Surrogate-model predictions

Within ML-estimated HSE06 hybrid DFT, the Sr–Fe complex (Sr_Hf–Fe_i) in orthorhombic HfO2 (hafnium dioxide) (space group Pca21, orthorhombic) is found to have a binding energy (positive if they attract) (Sr_Hf(-2) + Fe_i(0) → Sr_Hf–Fe_i(-2)) of 0.35 eV.